* (100) La<sub>2</sub>TcAl surface in P4/mmm: ML-r²SCAN surface energy per unit area 1.01 J/m2
* YBiSe<sub>3</sub> in P2<sub>1</sub>/m: ML-r²SCAN+rVV10 bulk modulus 33.9 GPa
* HoPd6Cu6 in C222: ML-r²SCAN (remark: 4f levels left out) estimated electronic band gap 0.00 eV
* monolayer Bi<sub>2</sub>Te<sub>3</sub> in contact with Au(100): ML-r²SCAN+rVV10 work per unit area to rigidly separate the interface 0.86 J/m2